| Formula | Space group | Case | Functional | Remark | Result |
|---|---|---|---|---|---|
| Re(0001) on La2O3(0001) (A-type sesquioxide structure) | - | - | ML-r²SCAN+rVV10 | this method failed a lab check | interfacial cleavage energy 1.34 J/m^2 |
| LiN3 | R-3m | - | ML-r²SCAN, quasi-harmonic to first order | - | αV/3 at 300 K (r2SCAN) 38.9 10⁻⁶/K |
| AlAs(001) contacted by PtSi | - | - | ML-DFT-r2SCAN | - | interface energy E_int 0.65 J/m^2 |
| Cd0.1875Mg0.8125Te/Cd0.625Mg0.375Se0.0625Te0.9375 on CdTe(001) | - | - | ML-HSE06 + SOC | this method failed a lab check | ΔEv (first layer relative to the second layer) -0.27 eV |
| Ag₃Sn on top of Al₂O₃ | - | - | ML-DFT-r2SCAN | a learned potential made the glass | work per unit area to separate the interface without relaxation 0.45 J/m^2 |
| SiMgON glass (23.1 at.% Si, 18.9 at.% Mg, 43.5 at.% O and 14.5 at.% N) | - | - | ML-r²SCAN+rVV10 | a learned potential made the glass | volumetric mass density 2.83 g cm⁻³ |
| amorphous Fe54Ni29Nb12Co5 | - | - | ML-DFT-r2SCAN | a learned potential made the glass | energy of formation ΔEf 0.07 eV per atom |
| BaCo₂(As₂O₇)₂ | I4₁/acd | - | ML-DFT-HSE06 | - | electronic contribution to the dielectric constant 3.47 |
| cesium neptunium tantalum oxide (CsNpTaO₆) | Imma | native O interstitial | ML-r²SCAN with HSE06 band edges | further charges may be stable | (0/1-) thermodynamic transition level above the valence band edge 1.76 eV |
| SiGe(001) contacted by YZn | - | - | ML-r²SCAN with HSE06 band edges | this method failed a lab check | Schottky barrier to the conduction band 0.30 eV |
| CdSe(000-1) contacted by Zr₂Ga | - | - | ML-DFT-r2SCAN | - | interface energy E_int -0.64 J/m^2 |
| SrIn₂P₂(0001) on a GeSb₂Te₄(0001) substrate | - | - | ML-r²SCAN+rVV10 with HSE06 band edges | - | ΔEv (film relative to the substrate) 0.12 eV |
| alpha-MnO₂ | - | temperature: 300 K | ML-r²SCAN+U | - | isotopically pure lattice thermal conductivity 58 W/mK |
| HgₓCd₁₋ₓS (x = 0.5)/In₀.₈₁₂₅Al₀.₀₆₂₅Ga₀.₁₂₅As heterostructure on AlAs₀.₅₆₂₅Sb₀.₄₃₇₅(110) | - | - | ML-HSE06 + SOC | this method failed a lab check | ΔEv (first layer relative to the second layer) -0.97 eV |
| TiN(100)/ZnTiO₃(0001) stack | - | - | ML-r²SCAN+rVV10 with HSE06 band edges | this method failed a lab check | Schottky barrier to the conduction band 0.63 eV |
| β-Al0.5In0.25Ga1.25O3/β-Al0.5In0.5GaO3 on β-Al0.5Ga1.5O3(−201) | - | - | an ML model of a dielectric-dependent hybrid + SOC | this method failed a lab check | ΔEv (first layer relative to the second layer) -0.26 eV |
| anti-Ruddlesden–Popper Ca₄Bi₂O | - | Ag substituting for Bi | an ML model of the study of a defect (r²SCAN+rVV10, against HSE06's band edges) | further charges may be stable | defect formation enthalpy at mid-gap EF under the growth conditions most favourable to the defect 1.36 eV |
| strontium silver fluoride (Sr₂AgF₈) | Immm | - | ML-DFT-r2SCAN | - | formation energy -2.78 eV per atom |
| crystalline La on top of Al₂O₃, with 7 interfacial O atoms per nm² | - | - | ML-DFT-r2SCAN | a learned potential made the glass | work per unit area to separate the interface without relaxation 2.95 J/m^2 |
| (10-12) Ti₄AlSiO₂ surface | P6₃/mmc | - | ML-DFT-r2SCAN | - | vacuum work function 3.53 eV |
| Zn3Pd4In | R-3m | - | ML-DFT-r2SCAN | - | plasma energy 7.25 eV |
| bilayer Cu3S2O6Cl2 | - | - | ML-r²SCAN+rVV10 | this method failed a lab check | reversible work of separation per unit interface area 0.252 J/m^2 |
| Ge(110) contacted by Nb₃Sn | - | - | ML-r²SCAN with HSE06 band edges | this method failed a lab check | Schottky barrier to the conduction band 0.52 eV |
| NiZr on top of HfO₂ | - | - | ML-DFT-r2SCAN | a learned potential made the glass | work per unit area to separate the interface without relaxation 3.29 J/m^2 |